Neural-network predictions:

Cmcm TaB(111) on P21/c La2SiO5(010) | ML-r2SCAN+rVV10 | d_min (film–substrate): 1.91 Å
film of PbSe(100) on cubic C(100) | ML-r2SCAN+rVV10 | d_min (film–substrate): 2.01 Å
film of Ru(10-10) on InGaO3(11-20) | ML-r2SCAN+rVV10 | d_min (film–substrate): 2.03 Å
film of InSe(0001) (P-6m2) on MgTiO3(0001) | ML-r2SCAN+rVV10 | d_min (film–substrate): 2.86 Å
film of SrHfO3(010) on SnO2(100) | ML-r2SCAN+rVV10 | d_min (film–substrate): 2.03 Å
film of MoN(10-10) on Cu3Sn(100), lattice match 2 | ML-r2SCAN+rVV10 | d_min (film–substrate): 2.03 Å
film of LiPd(0001) on Rb2PtCl6(100) | ML-r2SCAN+rVV10 | d_min (film–substrate): 2.30 Å
film of PbTe(100) on Ta4N5(001) | ML-r2SCAN+rVV10 | d_min (film–substrate): 2.83 Å
film of Cu6Sn5(001) on HfRu(110) | ML-r2SCAN+rVV10 | d_min (film–substrate): 2.54 Å
film of PrMg2(100) on TiSe2(0001) | ML-r2SCAN+rVV10 | d_min (film–substrate): 2.63 Å
film of Ta2O5(100) on Bi2Te2Se(0001), lattice match 2 | ML-r2SCAN+rVV10 | d_min (film–substrate): 3.15 Å
film of InTaO4(010) on AlInAs2(001) [zincblende (100)] | ML-r2SCAN+rVV10 | d_min (film–substrate): 2.21 Å
film of cubic C(110) on ZrSiS(001) | ML-r2SCAN+rVV10 | d_min (film–substrate): 2.04 Å
C2/m Pt3Si(110) on P212121 GeF2(101) | ML-r2SCAN+rVV10 | d_min (film–substrate): 1.86 Å
film of CuAl2(211) on ZnSe(110) | ML-r2SCAN+rVV10 | d_min (film–substrate): 2.40 Å
film of RbMnF3(100) on LuN(100), lattice match 2 | ML-r2SCAN+rVV10 | d_min (film–substrate): 2.07 Å